Formula, Space group, Method, Compression modulus [GPa]
Y3Pd2Au, #123, ML-r2SCAN, 96
KAgClF, #176, ML-r2SCAN+rVV10, 33
PtC10N2H8Br2Cl2, #2, ML-r2SCAN+rVV10, 14
CsBa7Ni9Ru3Zn4GeIr15, #25, ML-r2SCAN, 75
ScV2, #12, ML-r2SCAN, 84
Li7La2PO12, #15, ML-r2SCAN, 91
Hf3Ta3N4, #164, ML-r2SCAN, 272
Sc9Sn3N2, #164, ML-r2SCAN, 92
CaSrMgPd, #99, ML-r2SCAN, 30
Mn2CuBe7Ge2, #166, ML-PBEsol, 146
Rb3Na2In4O9, #2, ML-r2SCAN+rVV10, 71
Ba2Sr2Ga6Pt9, #166, ML-r2SCAN, 97